Estimated by a model fitted to DFT

ML-HSE06 run on wurtzite GaN, Ga_i interstitial next to an extra, interstitial Ga atom (remark: shallow levels aren't counted) finished: location of ε(+5/+4) above the valence band edge = 0.84 eV